Surrogate-model predictions

We ran estimated HSE06 on Fe at an interstitial site next to Zn on a lattice site in silicon and found that its complex binding energy for neutral pair from neutral constituents (positive = bound) is 1.72 eV.
We ran ML-HSE06 on Li at an interstitial site next to Cl replacing O in beta-gallium oxide and found that its complex binding energy for neutral pair from neutral constituents (positive = bound) is -0.35 eV.
When Co at an interstitial site next to C replacing Ga in gallium nitride is calculated with ML-predicted HSE06, the complex binding energy for p-type limit, E_F = E_v (positive = bound) is 0.11 eV.
We ran estimated HSE06 on N at an interstitial site next to a missing O atom in o-hafnium oxide in Pca2_1, #29 and found that its complex binding energy for neutral pair from neutral constituents (positive = bound) is 2.85 eV.